{"compound": "melt-quenched amorphous (SiO2)0.734(Ta2O5)0.171(Sc2O3)0.095", "method": "ML-DFT (r2SCAN)", "remark": "a learned potential made the glass", "static dielectric constant": 7.7}
{"compound": "melt-quenched amorphous In25C49Te26", "method": "ML-DFT (r2SCAN)", "remark": "a learned potential made the glass", "static dielectric constant": 19.6}